Task: estimate the ML-DFT-HSE06 result for N at the O position (NO) in calcium oxide (CaO) (space group Fm-3m, no. 225) (remark: further charges may be stable).
Answer: transition level ε(0/-1) measured from the VBM 2.4 eV

Task: estimate the ML-r²SCAN+U result for Bi2FeGaO6 (space group Pc, no. 7) (remark: without LO-TO splitting).
Answer: ω_max(Γ) 673 cm-1

Task: estimate the ML-r²SCAN with HSE06 band edges result for the P vacancy (VP) in BeZnCd2Ge4P8 (space group I-4, no. 82) (remark: further charges may be stable).
Answer: transition level ε(0/-1) measured from the VBM 0.7 eV

Task: estimate the ML-r²SCAN+rVV10 result for glassy Hf-Ba-Al-O-N (cation ratio Hf:Ba:Al = 54:26:20, N/(N+O) = 0.32) (remark: a learned potential made the glass).
Answer: material density 7.2 g/cc

Task: estimate the ML-DFT-HSE06 result for As at the S position (AsS) in IrPS (space group P213, no. 198) (remark: further charges may be stable).
Answer: transition level ε(0/-1) measured from the VBM 0.3 eV

Task: estimate the ML-DFT-r2SCAN result for SrCoGa6 (space group P4/mmm, no. 123).
Answer: bulk resistivity at room temperature 19 micro-ohm cm

Q: What does ML-DFT-r2SCAN give for amorphous HfO2 with an Au3Re metal gate (remark: a learned potential made the glass; this method failed a lab check)?
A: The gate electrode EWF is 4.7 eV.

Q: What does ML-r²SCAN, quasi-harmonic to first order give for Lu2NiO5 (space group P21/c, no. 14)?
A: The average linear CTE at room temperature (r2SCAN) is 7 ppm/K.

Task: estimate the ML-DFT-r2SCAN result for ZnScGaO4 (space group P21/m, no. 11).
Answer: formation energy -2.6 eV/atom

Q: What does ML-DD-r²SCANH with spin-orbit coupling give for gallium(III) sulfide (Ga2S3) (space group Cc, no. 9)?
A: The predicted band gap is 3.5 eV.

Task: estimate the ML-DFT-r2SCAN result for BaTi7IrO16(1-20) (space group P1, no. 1).
Answer: γ_surf 0.9 J/m2

Q: What does ML-GW (G0W0 from r²SCAN) give for H3P5O9 (space group P63/m, no. 176)?
A: The predicted band gap is 8.6 eV.

Task: estimate the ML-r²SCAN+rVV10 result for ScTiSbO6 (space group P6322, no. 182).
Answer: shear modulus of elasticity 91 GPa

Task: estimate the ML-DFT-r2SCAN result for AuCuF3 (space group C2/c) (remark: without LO-TO splitting).
Answer: ω_max(Γ) 515 cm-1

Task: estimate the ML-r²SCAN+rVV10 result for monolayer PtSe2 on Cd(10-10).
Answer: rigid work of separation 0.5 J/m2

Q: What does ML-r²SCANh give for Zn3GeSe4 (space group R3)?
A: The static k value is 13.